A fitted model's guesses for known or invented materials (not first-principles results):

tetragonal Th2C (I4/mcm) by ML-r2SCAN+rVV10 → predicted bandgap 0.00 eV
β-NaFeO2-structured MgSiN2(010) covered by AgMg(110) by ML-r2SCAN+rVV10 with HSE06 band edges → n-type Schottky barrier height 2.87 eV
glassy Sb–Se–S (28 at.% Sb, 37 at.% Se and 35 at.% S) by ML-r2SCAN+rVV10 (remark: a learned potential made the glass) → volumetric mass density 4.33 g cm⁻³
SrCaB2O5 (P21/c), O vacancy by ML-DD-RSH-CAM (remark: further charges may be stable) → acceptor ionization energy (0/−) 7.87 eV
TaNbRh (Ima2) by ML-r2SCAN meta-GGA → shear modulus of elasticity 79 GPa
Ca3TeO6 (P21/c), Sb on Te's site by ML-HSE06 hybrid DFT (remark: further charges may be stable) → acceptor ionization energy (0/−) 0.88 eV
monoclinic Li7H10F6O4 (C2/c) by ML-r2SCAN+rVV10 → electron effective mass m* 1.02 m0
monoclinic Ba2Se2PbGe (Cm) by ML-r2SCAN meta-GGA → E_f -1.39 eV per atom
hexagonal Pd (P6/mmm), dilute-limit Ba incorporation by ML-r2SCAN meta-GGA → dissolution energy from the elemental solute 0.01 eV
monoclinic GdNa2Br2Cl3 (P21/c) by ML-r2SCAN+rVV10 → hole effective mass mh* 2.94 m0
Hf2RhIrAs2 (Pm), S on As's site by ML-r2SCAN with HSE06 band edges (remark: further charges may be stable) → transition level ε(+/0) measured from the VBM 0.54 eV
NdMgTi6MnSb3 (P-3m1) by ML-r2SCAN, quasi-harmonic to first order → average linear CTE at 300 K (r2SCAN) 11.1 ppm/°C
monoclinic ScYTe2Se2 (P21/c), migration of the Sc vacancy, ion charge: 1, path: the easiest by ML-HSE06 on a learned potential's paths → activation barrier for hopping 1.29 eV
monoclinic Nb8PaZr7C12 (P21/m) by ML-r2SCAN meta-GGA → plasma energy 2.62 eV
monoclinic Al3CoO6 (Cm) by ML-HSE06 hybrid DFT → optical permittivity ε_opt 3.60
Pd2Os7C (Pmna) by ML-r2SCAN meta-GGA → E_f 0.17 eV per atom